At the ML-r2SCAN+rVV10 level, single-layer PtSe₂/AuIn₂(111) shows an ideal work of separation (unrelaxed) of 0.58 J/m2.
At the ML-r2SCAN+rVV10 level, monolayer SnSe2 on Bi(01-12) shows an ideal work of separation (unrelaxed) of 0.41 J/m2.
According to ML-r2SCAN+rVV10, single-layer PtTe₂/CoSi₂(110) has an ideal work of separation (unrelaxed) of 1.15 J/m2.
According to ML-r2SCAN+rVV10, single-layer WSi₂N₄/Ru(101̄1) has an ideal work of separation (unrelaxed) of 0.61 J/m2.